These calculated values have been blurred a little, so none is exact

{"compound": "monoclinic HfO₂", "system": "fluorine-niobium pair (FO–NbHf)", "method": "approximate hybrid DFT (HSE06)", "ε(+2/+1) − E_v [eV]": 3.58}
{"compound": "wurtzite AlN", "system": "beryllium-hafnium pair (BeAl–HfAl)", "method": "approximate hybrid DFT (HSE06)", "ε(0/-1) − E_v [eV]": 4.69}